Output of a DFT surrogate.

tetragonal YZr₂Al in P4mm was studied in ML-r²SCAN, where its spectral reflectance R(λ) at 450 nm equals 53.9 %.
Within ML-r²SCAN, Ba2NiGa in Fm-3m is found to have a spectral reflectance R(λ) at 450 nm of 50.1 %.
Within ML-r²SCAN, trigonal LaGaSn in P3m1 is found to have a spectral reflectance R(λ) at 450 nm of 50.9 %.
rhombohedral CuMg₂SnGa in R3m was studied in ML-r²SCAN, where its spectral reflectance R(λ) at 450 nm equals 61.1 %.
tetragonal RhZn₃Pt₄ in I4/mmm was studied in ML-r²SCAN, where its spectral reflectance R(λ) at 450 nm equals 60.3 %.
Within ML-r²SCAN, tetragonal Ti₂RhC₂ in P4/mbm is found to have a spectral reflectance R(λ) at 450 nm of 49.2 %.
monoclinic Zr₂MnIn₆Cu₁₅ in C2/m was studied in ML-r²SCAN, where its spectral reflectance R(λ) at 450 nm equals 55.4 %.
Au8Ga2Sn in C2/m was studied in ML-r²SCAN, where its spectral reflectance R(λ) at 450 nm equals 69.3 %.
tetragonal Ca₂PdCu₃ in P4/mmm was studied in ML-r²SCAN, where its spectral reflectance R(λ) at 450 nm equals 50.6 %.
Within ML-r²SCAN, Sc8In3Te4Se in R-3m is found to have a spectral reflectance R(λ) at 450 nm of 36.7 %.
Si2Fe2Cu in Immm was studied in ML-r²SCAN, where its spectral reflectance R(λ) at 450 nm equals 47.3 %.
DyPdAu in R3m was studied in ML-r²SCAN, where its spectral reflectance R(λ) at 450 nm equals 44.8 %.
Within ML-r²SCAN, In3Ag4Cu4 in Immm is found to have a spectral reflectance R(λ) at 450 nm of 67.2 %.
Within ML-r²SCAN, cubic Mo₃Ru in Pm3̄n is found to have a spectral reflectance R(λ) at 450 nm of 65.5 %.
Within ML-r²SCAN, monoclinic Au₂AgZn₆ in C2/m is found to have a spectral reflectance R(λ) at 450 nm of 71.6 %.
orthorhombic Ge₂RhAu in Cmcm was studied in ML-r²SCAN, where its spectral reflectance R(λ) at 450 nm equals 52.5 %.
La2Mg3Ti2Al in Cm was studied in ML-r²SCAN, where its spectral reflectance R(λ) at 450 nm equals 60.1 %.
cubic Pd₃Se₄ in Fd3̄m was studied in ML-r²SCAN, where its spectral reflectance R(λ) at 450 nm equals 55.7 %.
monoclinic Ba₂Zn₆CuAl in C2/m was studied in ML-r²SCAN, where its spectral reflectance R(λ) at 450 nm equals 60.0 %.
Within ML-r²SCAN, hexagonal La₃Pt₂Cu₄ in P6̄ is found to have a spectral reflectance R(λ) at 450 nm of 46.3 %.
Within ML-r²SCAN, ZrTa4Mn2Mo5Rh10 in P4/mmm is found to have a spectral reflectance R(λ) at 450 nm of 58.4 %.
Within ML-r²SCAN, monoclinic La₈Cu₂In in P2₁/m is found to have a spectral reflectance R(λ) at 450 nm of 61.5 %.
Within ML-r2SCAN+rVV10, rhombohedral Sn₈CuTe₄Se₃ in R3̄m is found to have a spectral reflectance R(λ) at 450 nm of 67.6 %.
rhombohedral LaIr₄CuFe₂ in R3̄m was studied in ML-r²SCAN, where its spectral reflectance R(λ) at 450 nm equals 59.9 %.
rhombohedral TiVMoRh in R3̄m was studied in ML-r²SCAN, where its spectral reflectance R(λ) at 450 nm equals 62.9 %.
RbMnUS3 in Cmcm was studied in ML-r2SCAN+rVV10, where its spectral reflectance R(λ) at 450 nm equals 21.4 %.
Within ML-r²SCAN, trigonal Mg₄Nb₇Cu₆Rh in P3̄m1 is found to have a spectral reflectance R(λ) at 450 nm of 57.3 %.
Within ML-r²SCAN, tetragonal TaZnAu₂ in P4mm is found to have a spectral reflectance R(λ) at 450 nm of 48.1 %.
trigonal Sr₂ZnSi₂Ge₂Rh in P3̄m1 was studied in ML-r²SCAN, where its spectral reflectance R(λ) at 450 nm equals 44.2 %.
Within ML-r²SCAN, monoclinic YLa₅Ag₆ in P2/m is found to have a spectral reflectance R(λ) at 450 nm of 46.9 %.
rhombohedral LaSc₂N in R3̄m was studied in ML-r²SCAN, where its spectral reflectance R(λ) at 450 nm equals 46.6 %.
orthorhombic MgPtAl₄ in Cmcm was studied in ML-r²SCAN, where its spectral reflectance R(λ) at 450 nm equals 67.4 %.